Surrogate-model predictions

cubic ruthenium aluminide (110) grown on fcc palladium (100) / ML-predicted r2SCAN+rVV10 / ideal work of separation 4.2 J/m^2
Pm-3m RuAl(100) on Pnnm PtO2(010) / ML-predicted r2SCAN+rVV10 (remark: this method failed a lab check: work of separation) / ideal work of separation 4.1 J/m^2
hexagonal aluminum nitride (11-20) grown on cubic rubidium sulfide (111) / ML-predicted r2SCAN+rVV10 / ideal work of separation 0.3 J/m^2
fcc silver (100) grown on cubic praseodymium hexaboride (111) / ML-predicted r2SCAN+rVV10 / ideal work of separation 1.5 J/m^2
tetragonal InGaP2 (100) [zincblende (110)] grown on cubic Ca3SnO (110) / ML-predicted r2SCAN+rVV10 / ideal work of separation 1.1 J/m^2
beryllium (0001) coating on aluminum phosphate (10−12) / ML-predicted r2SCAN+rVV10 (remark: this method failed a lab check: a work of adhesion's change between two substrates) / ideal work of separation 0.5 J/m^2
P-31c Ti3O(10-10) on I-42d SiO2(001) / ML-predicted r2SCAN+rVV10 (remark: this method failed a lab check: work of separation) / ideal work of separation 3.4 J/m^2
cubic copper(I) chloride (110) grown on orthorhombic Y3TaO7 (100) / ML-predicted r2SCAN+rVV10 / ideal work of separation 0.4 J/m^2